Output of a DFT surrogate for real and hypothetical materials (not calculations)

| crystal | symmetry | theory | volume-specific absorption cross-section σ_abs/V of a small sphere in H₂O (700–1350 nm) [μm²/μm³] |
|---|---|---|---|
| cubic intermetallic Mg₃Pt | #223 | ML-r2SCAN | 4.5 |
| orthorhombic intermetallic SrIr₃In₂ | #63 | ML-r2SCAN | 5.1 |
| Y3Ag3Zn8 | Immm | ML-r2SCAN | 3.9 |
| hexagonal Ti₃Hf₃GeSi₂ | #189 | ML-r2SCAN | 4.1 |
| tetragonal La₉Ga₆Ni₂₃PdRh | #119 | ML-r2SCAN | 4.3 |
| monoclinic intermetallic SrSn₆Ag₂ | #12 | ML-r2SCAN+rVV10 | 3.2 |
| HfTaAg | P4/nmm | ML-r2SCAN | 5.7 |
| orthorhombic intermetallic YIn₂Pd₅ | #71 | ML-r2SCAN | 5.7 |
| cubic intermetallic ScRhCuMg | #216 | ML-r2SCAN | 5.5 |
| monoclinic intermetallic Mg₃Zr₂Os₁₂Rh | #8 | ML-r2SCAN | 3.1 |
| tetragonal intermetallic FeCoGa₆ | #123 | ML-r2SCAN | 3.8 |
| tetragonal intermetallic YCu₄In₆ | #121 | ML-r2SCAN | 3.2 |
| Mg5Ta16B6O4 | R-3m | ML-r2SCAN | 5.0 |
| Sr2La4Bi3N2 | I4/mmm | ML-r2SCAN+rVV10 | 2.7 |
| La4ScAg | P4/mmm | ML-r2SCAN | 4.3 |
| tetragonal Sr₂Pd₄AuSb₃ (strontium palladium gold antimonide) | #115 | ML-r2SCAN | 8.3 |
| cubic LaRa₃Mg₄O₁₂ (lanthanum radium magnesium oxide) | #204 | ML-r2SCAN+U | 14 |
| cubic intermetallic Cd₃Cu₂Zn | #227 | ML-r2SCAN | 2.2 |
| orthorhombic Li₂Sm₂Ge₃ (lithium samarium germanide) | #63 | ML-r2SCAN | 4.9 |
| hexagonal intermetallic Pr₃Ir₂Sn₃ | #189 | ML-r2SCAN | 4.8 |
| orthorhombic intermetallic Ca₂AuAl | #38 | ML-r2SCAN | 5.6 |
| orthorhombic Zn₂Pd₃Sb₄ (zinc palladium antimonide) | #69 | ML-r2SCAN+rVV10 | 3.9 |
| tetragonal DyRh₂GeSi | #129 | ML-r2SCAN | 5.5 |
| RhCuPd2 | I4/mmm | ML-r2SCAN | 2.6 |